Estimates, from a fitted model

# ML-estimated band gap [eV]; ML-estimated energy of formation [eV/atom]; ML-estimated volume per atom [Å³]; ML-estimated Young's modulus [GPa]; ML-estimated bulk modulus B [GPa]
Ba3Hf2O7, 4.91 -3.6 15.89 184 138
Nb2PtO6, 1.96 -2.3 11.72 187 195
Zn₉B₂As₃N₅, 1.64 -0.31 14.36 122 94
Pb4SBr6, 2.76 -0.9 30.1 24.9 23.3
Cs₂CdGeS₄, 3.29 -1.1 30.9 23.7 20.7
KCeHgS₃ (potassium cerium mercury sulfide), 2.40 -1.5 27.1 42.4 32.1
Li₂SrSnO₄ (lithium strontium tin oxide), 4.47 -2.4 12.27 124 87
Na₄GeS₄, 3.31 -1.2 22.6 30.9 26.9